ML estimates.

We ran ML-r2SCAN on MnGe2Sn [P4/mmm] and found that its −Re(ε)/Im(ε) at a wavelength of 633 nm is 0.50.

When Pt2RuY3 [No. 37] is calculated with ML-r2SCAN, the −Re(ε)/Im(ε) at a wavelength of 633 nm is 0.18.

We ran ML-r2SCAN on Sc5SrBaAs [No. 217] and found that its −Re(ε)/Im(ε) at a wavelength of 633 nm is 0.11.

When Zr4TiN5 [No. 87] is calculated with ML-r2SCAN, the −Re(ε)/Im(ε) at a wavelength of 633 nm is 5.34.